Properties predicted by machine learning for possibly hypothetical materials (not first-principles results).

Q: What does ML-r²SCAN+U give for tetragonal Tl₂MnCrF₆ (space group I4/mmm)?
A: The shear modulus is 22 GPa.

Q: What does ML-r²SCAN+D4 give for the (010) surface of Ac2(CN2)NCl (space group Cmmm)?
A: The surface energy is 0.6 J/m².

Q: What does ML-r²SCAN+rVV10 give for orthorhombic Ba₂ZnIn₂Si₄S₁₄ (space group Fmm2)?
A: The shear modulus is 19 GPa.

Q: What does an ML model of a dielectric-dependent hybrid with spin–orbit coupling give for a Ba₀.₅Pb₀.₅HfO₃/barium stannate heterostructure on CaZrO₃(001) (remark: this method failed a lab check)?
A: The electron barrier from the first layer into the second is -1.6 eV.

Task: estimate the ML-r²SCAN result for Mg₃V/amorphous alumina (remark: a learned potential made the glass).
Answer: unrelaxed work of separation 1.6 J/m²

Task: estimate the ML-r²SCAN+rVV10 with HSE06 band edges result for cadmium (0001) bonded to hafnium oxide (001) (baddeleyite structure).
Answer: electron barrier 1.3 eV

Q: What does ML-r²SCAN+rVV10 with HSE06 band edges give for the tetragonal HgCdTe₂ (100) [zincblende (110)]/monoclinic bismuth vanadate (010) heterojunction?
A: The valence offset (film less substrate) is 2.4 eV.

Task: estimate the ML-r²SCAN+rVV10 result for the α-In₂Se₃ monolayer (tetrahedral indium down)/niobium diselenide interface.
Answer: unrelaxed work of separation 0.2 J/m²

Task: estimate the ML-r²SCAN+rVV10 with HSE06 band edges result for the rhombohedral iridium trifluoride (101̄4)/antiferroelectric lead zirconate (001) heterojunction.
Answer: valence offset (film less substrate) 0.5 eV

Task: estimate the ML-r²SCAN result for the (112) surface plane of tetragonal Cu₄TeSe₂S (space group I4̄).
Answer: adsorption energy of H by r2SCAN -0.4 eV

Task: estimate the ML-r²SCAN+rVV10 result for tetragonal copper dialuminide (110)/cubic Cu₃VS₄ (100) (remark: this method failed a lab check).
Answer: work of separation 1.2 J/m²

Q: What does ML-r²SCAN+rVV10 give for CdAsSi (space group I212121)?
A: The formation energy is -0.1 eV per atom.

Task: estimate the ML-r²SCAN with HSE06 band edges result for YZn₁₂ in contact with InGaP₂ (001) (remark: this method failed a lab check).
Answer: electron barrier 0.7 eV

Q: What does ML-r²SCAN with HSE06 band edges give for antisite silver on the gadolinium sublattice in rhombohedral AgGdSe₂ (space group R3̄m) (remark: further charges may be stable)?
A: The transition level above valence band (0/-1) is 0.1 eV.

Task: estimate the ML-PBEsol result for the (303̄2) surface plane of hexagonal Pd₆Ge₂Sb (space group P6̄2m).
Answer: surface energy 1.3 J/m²

Q: What does ML-r²SCAN with HSE06's shift give for amorphous Si35B28Zr23Ni14 oxide (remark: a learned potential made the glass; this method failed a lab check)?
A: The estimated Tauc gap is 5.5 eV.

Task: estimate the ML-r²SCAN result for Os₃Ru/amorphous hafnium silicate (remark: a learned potential made the glass).
Answer: unrelaxed work of separation 1.1 J/m²

Task: estimate the ML-r²SCAN with HSE06 band edges result for N on O's site in SrSO4 (space group Pnma) (in the growth that favours it most) (remark: further charges may be stable).
Answer: formation energy with Fermi level in mid gap 2.4 eV

Task: estimate the ML-r²SCAN result for tetragonal Cu₂ZnZrTe₄ (space group I4̄).
Answer: electronic permittivity by r2SCAN 11

Q: What does ML-r²SCAN+rVV10 give for amorphous lanthanum aluminum oxynitride (La₀.₅₄Al₀.₄₆O₁.₃₉N₀.₀₇₃) (remark: a learned potential made the glass)?
A: The Young's modulus is 92 GPa.

Q: What does ML-r²SCAN give for Mo₃Ge in contact with c-BN (001)?
A: The interface energy is 4.2 J/m².

Task: estimate the ML-HSE06 with spin–orbit coupling result for an AlAs₀.₇₅P₀.₂₅/In₀.₅₆₂₅Al₀.₄₃₇₅P heterostructure on AlAs₀.₈₇₅Sb₀.₁₂₅(001) (remark: this method failed a lab check).
Answer: electron barrier from the first layer into the second 0.2 eV

Q: What does ML-r²SCAN give for a pair of Ag_Sc and Sc_Ag antisite defects in orthorhombic YSc₇Ag₈O₁₆ (space group Pna2₁) (charge: 0)?
A: The energy to exchange two nearby atoms is 2.0 eV.

Task: estimate the ML-r²SCAN result for orthorhombic NaZn₂Al₄ (space group Cmmm).
Answer: bulk modulus 60 GPa